Calculated results with some random noise added

Within approximate HSE06, a vacant O site beside substitutional W on the Hf sublattice in Hf0.5Zr0.5O2 in hafnia's polar orthorhombic form, with Hf and Zr in alternate (001) planes is found to have a +3/+2 charge-state transition energy above the VBM of 3.12 eV.
The nearest-neighbour pair of one Cu atom in an interstitial position and Ba substituting for Hf in monoclinic HfO2 was studied in approximate HSE06, where its energy of the 0/-1 transition above the valence band top equals 2.54 eV.